* orthorhombic CaNiPt (Imma): ML-r2SCAN reflectance at 650 nm 61.8 %
* Cs2Cd3Ag2HgS6 (P-6m2): ML-r2SCAN+rVV10 ΔE(VB1–VB2) 0.004 eV